Surrogate-model predictions

1. Be(0001) [P63/mmc] deposited on Ba2ZnSb2(010) [Ibam]: ML-predicted r2SCAN+rVV10 (remark: this method failed a lab check: work of separation) work per unit area to separate the interface into two free surfaces 0.95 J/m^2